Surrogate-model predictions

Crystal  Symmetry  Case  Functional  Remark  Result
MgO  Fm-3m  1NN complex of a single Li atom replacing Mg with the Cd_Mg substitutional defect  estimated HSE06  shallow levels aren't counted  +1/0 level relative to the VBM 0.4 eV
GaAs  -  W atom at an interstitial site in the +2 charge state, zinc-blende  ML-r2SCAN  -  hopping barrier for long-range diffusion 1.33 eV
wurtzite GaN  -  nearest-neighbour pair of the Mn interstitial and substitutional S on the N site  estimated HSE06  -  energy gain upon S_N(+1) + Mn_i(+1) → S_N–Mn_i(+2) -0.64 eV
rutile SnO2  -  Ba on Sn's site next to Nb on Sn's site  ML-HSE06  shallow levels aren't counted  charge transition level (+2/+1) below the conduction band minimum 2.71 eV
rhombohedral LaAlO3  R-3c  nearest-neighbour configuration of P occupying one Al site and Hf substituting for La  surrogate HSE06  -  binding energy (positive if they attract) (Hf_La(+1) + P_Al(0) → Hf_La–P_Al(+1)) 0.4 eV
polar orthorhombic HfO2  -  single O vacancy directly beside Be substituting for Hf  ML-predicted HSE06  -  pair binding energy (Be_Hf(-2) + v_O(0) → Be_Hf–v_O(-2)) 0.32 eV
GaP  -  Hf on interstitial sites, q = +4, zinc-blende  surrogate HSE06  -  diffusion barrier 2.47 eV
monoclinic ZrO2  P21/c  nearest-neighbor pair of a chromium interstitial and a vacant oxygen site  estimated HSE06  shallow levels aren't counted  -1/-2 thermodynamic level (from VBM) 5.01 eV
α-Al2O3  -  single Li atom replacing Al and a single Mg atom replacing Al on neighbouring sites  surrogate HSE06  shallow levels aren't counted  position of the +2/+1 level above the VBM 0.1 eV
diamond cubic Si  Fd-3m  interstitial Mn next to a single Te atom replacing Si  estimated HSE06  -  reaction energy gain for Te_Si(+1) + Mn_i(+1) → Te_Si–Mn_i(+2) 0.26 eV
3C-SiC  -  -1 state of Au on Si moving with a neighbouring V_Si  estimated HSE06  -  migration barrier 5.11 eV
ZnTe  -  Si interstitial [+1], zinc-blende  surrogate r2SCAN  -  long-range migration barrier 0.72 eV
Cu2O  -  P in interstitial configuration, q = +5, cuprite  ML-predicted HSE06  -  long-range migration barrier 1.85 eV
SrTiO3  I4/mcm  mobile interstitial N [-3], tetragonal  ML-r2SCAN  -  migration barrier 1.63 eV
wurtzite ZnO  -  complex of a zinc vacancy and a Be_i interstitial  ML-predicted HSE06  -  binding energy (attraction positive) for v_Zn(-1) + Be_i(+2) → v_Zn–Be_i(+1) 3.22 eV
alpha-quartz SiO2  P3221  nearest-neighbor pair of a Li atom at an interstitial site and Ba at a Si site  estimated HSE06  shallow levels aren't counted  +2/+1 ionization level above the VBM 0.39 eV
BN  F-43m  Cd on the B site paired with an extra, interstitial Cu atom  ML-HSE06  -  binding energy for all-neutral constituents 5.07 eV
Si2N2O  Cmc21  Sn on Si's site next to interstitial vanadium (V, which isn't a vacancy)  ML-estimated HSE06  -  binding energy E_b (Sn_Si (q = 0) + vanadium_i (q = 0) → (Sn_Si-vanadium_i) (q = 0), energy released on pairing) 1.54 eV
zircon (ZrSiO4)  -  N on the O sublattice as a nearest neighbour of the Ti_Zr substitutional defect  ML-HSE06  shallow levels aren't counted  thermodynamic +3/+2 level above the valence band 1.28 eV
zinc-blende ZnSe  -  Ta_Zn substitution next to interstitial O  ML-predicted HSE06  -  stabilization energy of the pair in Ta_Zn(0) + O_i(0) → Ta_Zn–O_i(0) 0.31 eV
CdTe  -  +4 state of Ta atom at an interstitial site, zinc-blende  ML-estimated r2SCAN  -  hopping barrier for long-range diffusion 1.44 eV
diamond (C)  -  Au_C substitution next to S at a C site  estimated HSE06  shallow levels aren't counted  E(-1/-2) − E_VBM 4.83 eV
wurtzite AlN  -  complex of a Te_N substitution and a Cl_i interstitial  ML-estimated HSE06  -  reaction energy gain for Te_N(+1) + Cl_i(-1) → Te_N–Cl_i(0) 1.05 eV
HfZrO4  Pc  Sc_Hf-W_Hf complex, an ordered alloy  ML-estimated HSE06  -  binding energy (attraction positive) for Sc_Hf(0) + W_Hf(+2) → Sc_Hf–W_Hf(+2) 0.15 eV